Formula, Space group, Functional, Result
indium aluminum tin nitride (InAlSn3N4), Pm, ML-r2SCAN, unscreened plasma energy of free electrons 3.04 eV
Y4GaN5, R-3m, ML-r2SCAN, cohesive energy 5.89 eV/atom
C11Li10N2O2, P21, ML-r2SCAN+rVV10 shifted to the HSE06 gap, onset of direct absorption at 1 per μm 3.10 eV
copper silver sulfide (Cu3AgS2), P-3m1, ML-r2SCAN + SOC, conduction spin splitting coefficient α 0.0000 eV Å